Estimates for ideal, clean interfaces

{"compound": "TiGe2(001) (Fddd)/LuPO4(110) (I4_1/amd)", "method": "ML-predicted r²SCAN+rVV10", "remark": "this method failed a lab check: work of separation", "ideal work of separation (W_sep) [J m-2]": 0.6}
{"compound": "Pt(110) (Fm-3m)/Hf(0001) (P6_3/mmc)", "method": "ML-predicted r²SCAN+rVV10", "ideal work of separation (W_sep) [J m-2]": 6.6}
{"compound": "MgPd(110) (Pm-3m)/LaOCl(001) (P4/nmm)", "method": "ML-predicted r²SCAN+rVV10", "remark": "this method failed a lab check: work of separation", "ideal work of separation (W_sep) [J m-2]": 0.4}
{"compound": "MnAl(001) (P4/mmm)/Pt(110) (Fm-3m)", "method": "ML-predicted r²SCAN+rVV10", "ideal work of separation (W_sep) [J m-2]": 5.5}
{"compound": "Fd-3m Bi2Ru2O7(111) on Fm-3m NiSi2(111)", "method": "ML-predicted r²SCAN+rVV10", "ideal work of separation (W_sep) [J m-2]": 3.2}
{"compound": "Pd3Te2(010) (Cmcm)/Zr3O(10-11) (R-3c)", "method": "ML-predicted r²SCAN+rVV10", "ideal work of separation (W_sep) [J m-2]": 3.4}
{"compound": "Au(111) (Fm-3m)/Yb(100) (Fm-3m)", "method": "ML-predicted r²SCAN+rVV10", "ideal work of separation (W_sep) [J m-2]": 2.8}
{"compound": "Hf(0001) (P6_3/mmc)/MnTiO3(01-12) (R-3)", "method": "ML-predicted r²SCAN+rVV10", "remark": "this method failed a lab check: work of separation", "ideal work of separation (W_sep) [J m-2]": 3.2}
{"compound": "Pt3Si(110) (C2/m)/Pd(111) (Fm-3m)", "method": "ML-predicted r²SCAN+rVV10", "ideal work of separation (W_sep) [J m-2]": 3.8}
{"compound": "Imma Zn2SnO4(001) [spinel (100)] on Fm-3m LiF(100)", "method": "ML-predicted r²SCAN+rVV10", "ideal work of separation (W_sep) [J m-2]": 0.7}
{"compound": "In2O3(11−20) (corundum structure)–Au(111) interface", "method": "ML-predicted r²SCAN+rVV10", "remark": "this method failed a lab check: a work of adhesion's change between two substrates", "separation work [J m-2]": 1}
{"compound": "Mo(110) (Im-3m)/CdSnAs2(101) (I-42d)", "method": "ML-predicted r²SCAN+rVV10", "remark": "this method failed a lab check: work of separation", "ideal work of separation (W_sep) [J m-2]": 2.4}
{"compound": "LaZn5(0001) (P6/mmm)/FePd(001) (P4/mmm)", "method": "ML-predicted r²SCAN+rVV10", "ideal work of separation (W_sep) [J m-2]": 3.4}
{"compound": "Bi2Ir2O7(100) (Fd-3m)/Rb2CaH4(001) (I4/mmm)", "method": "ML-predicted r²SCAN+rVV10", "remark": "this method failed a lab check: work of separation", "ideal work of separation (W_sep) [J m-2]": 0.7}
{"compound": "MgO(100) (Fm-3m)/OsP2(101) (Pnnm)", "method": "ML-predicted r²SCAN+rVV10", "ideal work of separation (W_sep) [J m-2]": 0.8}
{"compound": "NbGa3(101) (I4/mmm)/SrBi2O4(100) (C2/m)", "method": "ML-predicted r²SCAN+rVV10", "remark": "this method failed a lab check: work of separation", "ideal work of separation (W_sep) [J m-2]": 0.5}